These calculated values have been blurred a little, so none is exact

| formula | space group | system | method | result |
|---|---|---|---|---|
| Si-I | - | platinum–selenium defect pair (PtSi–SeSi) | approximate HSE | binding energy (positive = bound) for Pt_Si (q = 0) + Se_Si (q = +1) -> (Pt_Si-Se_Si) (q = +1) 1.47 eV |
| 4H-SiC | P6₃mc | nitrogen–vacancy defect pair (NC–VC) | approximate HSE | binding energy (positive = bound) for N_C (q = +1) + V_C (q = +2) -> (N_C-V_C) (q = +3) -1.04 eV |